| Formula | Space group | Case | Functional | Remark | Result |
|---|---|---|---|---|---|
| B2 O6 Sr3 | Pnnm | evaluated at temperature T = 300 K | ML-DFT (r2SCAN) | - | lattice thermal conductivity without isotope scattering 3.2 W/(m·K) |
| Cl1 I2 Si1(010) surface | Pnma | - | ML-r²SCAN+rVV10 | - | ionization potential (IP) 6.7 eV |
| Co1 Fe2 Ge2 P18 Sn1(10-1) surface | C2/m | - | ML-DFT (r2SCAN) | - | γ_surf 0.9 J m-2 |
| amorphous Si40S60 | - | - | ML-r²SCAN+rVV10 | a learned potential made the glass | material density 2.0 g/cm3 |
| CsAl2TlO6 | Pnma | - | ML-r²SCAN+U | without LO-TO splitting | highest-frequency Γ mode without LO–TO splitting 960 cm-1 |
| Nb-Co-Ga compound Nb4CoGa | Pm | - | ML-DFT (r2SCAN) | - | heat of formation -0.2 eV per atom |
| SrH14C10O5(111) surface | C2/m | from the bulk band edges | ML-hybrid DFT (HSE06) | - | ionization potential (IP) 6.7 eV |
| Sr-Ru-Al compound SrRuAl3 | Imma | - | ML-DFT (r2SCAN) | - | estimated band gap E_g 0.0 eV |
| ZnS0.3125Se0.1875Te0.5/AlP on GaSb(001) | - | - | ML-HSE06 with spin–orbit coupling | this method failed a lab check | E_c(AlP) - E_c(ZnS0.3125Se0.1875Te0.5) -0.4 eV |
| barium lanthanum magnesium oxide (Ba3LaMg4O12) | Im-3m | - | ML-r²SCAN+U | - | heat of formation -2.6 eV per atom |
| Ge5 S4 | P4/nmm | - | ML-r²SCAN+rVV10 | - | estimated band gap E_g 0.0 eV |
| InGaAs (In fraction 0.4375)/ZnMgSe (Zn fraction 0.375) heterostructure, coherently strained to (110)-oriented InP | - | - | ML-HSE06 with spin–orbit coupling | this method failed a lab check | E_v(In0.4375Ga0.5625As) - E_v(Zn0.375Mg0.625Se) 1.5 eV |
| amorphous As20S64Sb16 | - | - | ML-hybrid DFT (HSE06) | a learned potential made the glass | estimated gap without tail states 2.4 eV |
| Pd(100)/PbS(100) contact, lattice match 2 | - | - | ML-r²SCAN+rVV10 with HSE06 band edges | this method failed a lab check | Schottky barrier to the conduction band 0.1 eV |
| Ca-Ag-Bi compound CaAgBi2 | P4/mmm | - | ML-r²SCAN+rVV10 | - | estimated band gap E_g 0.0 eV |
| a-Mg0.8Ta0.2O1.3/4H-SiC interface | - | - | ML-r²SCAN with hybrid band edges | a learned potential made the glass; this method failed a lab check | electron injection barrier 0.4 eV |
| copper niobium oxide (CuNb3O8) | P21/c | Fe atom occupying a Cu lattice site, under the most favorable growth conditions for the defect | ML-r²SCAN with HSE06 band edges | further charges may be stable | energy of defect formation with the Fermi level at the gap centre 0.5 eV |
| P63/mmc Mg(10-10) on Pm-3m TmMg(110) | - | - | ML-r²SCAN+rVV10 | this method failed a lab check | ideal work of separation (W_sep) 1.8 J m-2 |
| calcium bismuth scandium oxide (CaBi2ScO6) | R3 | - | ML-hybrid DFT (HSE06) | - | estimated band gap E_g 0.6 eV |
| zirconium aluminum nitride (Zr3Al2N) | P4132 | - | ML-DFT (r2SCAN) | - | heat of formation -1.0 eV per atom |
| strontium yttrium aluminum telluride (Sr2YAlTe5) | Cmc21 | - | ML-DFT (r2SCAN) | - | heat of formation -1.5 eV per atom |
| CoHf/a-HfO2 stack | - | - | ML-DFT (r2SCAN) | a learned potential made the glass; this method failed a lab check | effective work function of the metal on the dielectric 3.6 eV |
| La-Cu-Y-In compound LaCuYIn | C2/m | - | ML-DFT (r2SCAN) | - | heat of formation -0.4 eV per atom |
| SiGe (Ge fraction 0.28125)/In0.1875Al0.625Ga0.1875As heterostructure, coherently strained to (001)-oriented Si0.75Ge0.25 | - | - | ML-HSE06 with spin–orbit coupling | this method failed a lab check | E_v(Si0.71875Ge0.28125) - E_v(In0.1875Al0.625Ga0.1875As) 0.1 eV |